Estimates, from a fitted model

# ML-estimated band-gap energy [eV]; ML-estimated Young's modulus [gigapascals]; ML-estimated rigidity modulus [GPa]
Na0.97K0.03SbS2 | 1.7 33 13
K0.8Rb1.2S | 2.7 23 9
rhombohedral Hf0.5Ti0.5CoO3 (#148) | 2.1 200 77
Cd0.99Bi0.01O | 2.5 130 48
MgCs2SiS4 | 4.2 21 8
Fe0.2Ni0.8AgW2Se8 | 0.65 56 22
triclinic NaGaP2O7 (#2) | 6.5 120 49
GaNi4AgS8 | 0.64 90 34
AsLi3Se4 | 1.8 25 10
Sr0.5Ca1.5NiWO6 | 3.0 190 74
Ba3GeSb2Se8 | 1.1 43 17
Cs2BiAgBr4.94I1.06 | 2.2 23 9
cubic Cu0.1Li0.9I (#225) | 4.4 27 11
Ca1.2Sm0.8CoO4 | 1.7 170 68
Pr3Hf6N11 | 1.7 280 110
Ga2BiTe4 | 0.66 43 17